Surrogate-model predictions

ML-predicted HSE06 predicts that a complex of a Ga self-interstitial and K at an interstitial site (Ga(i)–K(i)) in gallium(III) nitride (remark: shallow levels aren't counted) has a (+2/0) CTL below the CBM of 0.22 eV.

ML-predicted HSE06 predicts that a complex of Ga-site Ta and O-site Te (Ta(Ga)–Te(O)) in beta-gallium(III) oxide (remark: shallow levels aren't counted) has a (+2/+1) CTL below the CBM of 0.93 eV.

ML-predicted HSE06 predicts that a complex of C-site In and Si on the C site (In(C)–Si(C)) in 4H-silicon carbide (remark: shallow levels aren't counted) has a (+1/0) CTL below the CBM of 1.74 eV.

ML-predicted HSE06 predicts that a complex of In-site Nb and O-site P (Nb(In)–P(O)) in cubic indium(III) oxide (remark: shallow levels aren't counted) has a (+7/+5) CTL below the CBM of 1.73 eV.

ML-predicted HSE06 gives a complex of N-site S and Si-site Y (S(N)–Y(Si)) in beta-silicon nitride (remark: shallow levels aren't counted) a (+2/+1) CTL below the CBM of 5.77 eV.

ML-estimated HSE06 predicts that a complex of La-site Ba and La-site Ge (Ba(La)–Ge(La)) in hexagonal lanthana (remark: shallow levels aren't counted) has a (0/-2) CTL below the CBM of 1.77 eV.

estimated HSE06 gives a complex of In-site Hf and In-site Na (Hf(In)–Na(In)) in indium(III) phosphide (remark: shallow levels aren't counted) a (0/-1) CTL below the CBM of 1.23 eV.

estimated HSE06 gives a complex of Co at an interstitial site and N at an interstitial site (Co(i)–N(i)) in silicon (remark: shallow levels aren't counted) a (+1/0) CTL below the CBM of 0.95 eV.

ML-estimated HSE06 predicts that a complex of Al-site Si and Li at an interstitial site (Si(Al)–Li(i)) in sapphire (aluminum oxide) (remark: shallow levels aren't counted) has a (0/-2) CTL below the CBM of 0.81 eV.

ML-predicted HSE06 gives a complex of O-site Se and Ni at an interstitial site (Se(O)–Ni(i)) in ferroelectric orthorhombic hafnia (remark: shallow levels aren't counted) a (+6/+4) CTL below the CBM of 5.4 eV.